ML estimates for materials that may not exist (not simulated directly)

We ran ML-r²SCAN + spin-orbit coupling on P₂HgSiSe₄ (Pmn2₁) and found that its valence spin splitting coefficient α is 0.1571 eV Å.

We ran ML-r2SCAN on HgAc₂IrO₆ (P2₁/c) and found that its cohesive energy is 5.40 eV/atom.

When Sr4Zn3In8Sn21 (P6mm) is calculated with ML-r2SCAN, the reflectance (633 nm) is 71.4 %.

We ran ML-r2SCAN on a neutral La-site vacancy in Sr₄Sn₄La₁₁ (Amm2) and found that its change of the net moment by a vacancy is -0.439 μB.

We ran ML-HSE06 on BiCoO(NbO₄) (P2₁/c) and found that its estimated band gap with spin-orbit coupling is 3.51 eV.

When Be3(PO4)2 (R-3m) is calculated with ML-r2SCAN, the ionic permittivity is 3.18.

We ran ML-r2SCAN on LaFeGa3 (I-4m2) and found that its permittivity at 633 nm (ε1) is 3.2.

We ran ML-r²SCAN+rVV10 on R-3m NaHoS2(10-14) on P21/c TaON(11-1) and found that its interface dipole is -0.73 eV.

We ran ML-r²SCAN+rVV10 on Ba₂SnTiNi (P2₁/m) and found that its transverse sound speed is 1.60 km/s.

When BaO (Pnma) is calculated with ML-r²SCAN+rVV10 shifted to the HSE06 gap, the refractive index at 589 nm is 2.02.

When Cs₃Bi₂F₉ (P-3m1) is calculated with ML-r²SCAN + spin-orbit coupling, the conduction spin splitting coefficient α is 0.0000 eV Å.

We ran ML-r2SCAN on ZrRh₂Zn₃ (P6/mmm) and found that its highest plasma frequency is 5.26 eV.